# Neural-network predictions for known or invented materials (not calculations)

Task: estimate the ML-HSE06 with spin–orbit coupling result for the AlAsP (P fraction 0.75)/Hg0.25Zn0.75S0.625Se0.375 heterojunction on GaAs(110) (remark: this method failed a lab check).
Answer: valence band offset ΔE_v (positive if lower in the second layer) 0.34 eV

Task: estimate the ML-HSE06 with spin–orbit coupling result for the GaP/In0.375Al0.625As0.5P0.5 heterojunction on GaAs(001) (remark: this method failed a lab check).
Answer: valence band offset ΔE_v (positive if lower in the second layer) 0.21 eV